Please note that all values here are machine-learned estimates of the indicated method's results, not actual calculations or measurements. Some random noise has been added.

This section concerns the nickel(111)-on-strontium molybdate (001) interface carrying H impurities at 9.5e14 cm⁻² (remark: not checked against measurements), whose separation energy per unit area (after relaxation, impurity kept on the side that minimizes the energy) in ML-r²SCAN is 0.1 J/m2.
The ML-r²SCAN data give the relaxed work of separation (impurity left on the energetically preferred surface) for the indium(101)-on-rhodium silicide (110) interface carrying C at an areal density of 7.6 nm^-2 (remark: not checked against measurements) as about 1.4 J/m2.
For one C atom in an interstitial position at the interface of silicon(001) with an overlayer of chromium (remark: an idealized interface), the interface segregation energy (referenced to the dopant inside the semiconductor, negative if the best interface site attracts it) expected from ML-r²SCAN is -2.3 eV.
Here the segregation energy per atom (most stable interface position minus a position inside the semiconductor) for Sb on the Si sublattice at the plane of contact between Ru2Si and SiGe(001) (remark: an idealized interface) is given by ML-r²SCAN as -0.7 eV.
The ML-HSE06 number for the pair binding energy (positive = bound) for neutral defects of the complex formed by an As-on-O substitution and a La-on-Zr substitution (AsO–LaZr) in monoclinic zirconia (P2_1/c, No. 14) is about 0.7 eV.
